Estimates, from a fitted model

# ML-estimated elastic constant c33 [GPa]; ML-estimated thermal conductivity [W/mK]; ML-estimated Debye temperature [kelvins]; ML-estimated bulk modulus [GPa]
PdC, 360, 26, 350, 170
Cs3Ge2I7, 23, 0.38, 120, 12
LuMn2B2N, 320, 9, 500, 180
Mg0.0264Sr0.0176Hf0.044Al0.912N, 330, 12, 820, 190
FS, 21, 2.0, 150, 6.7
ErP0.85As0.15O4, 370, 6.3, 490, 160
NaGaSe2 (No. 122), 29, 2.2, 190, 31
SnPd2O4 (I41/a), 300, 7.8, 380, 180
MoC, 800, 130, 760, 350
Pr2In3P5O20, 170, 3.0, 450, 90
AlHg2, 74, 29, 120, 58
K3LiCr2O8, 56, 1.8, 310, 29
Y0.96Dy0.04, 73, 12, 240, 41
NaGa6, 100, 24, 260, 47
ErPt2B2C, 390, 15, 330, 220
K3CsCr2O8, 49, 1.5, 250, 27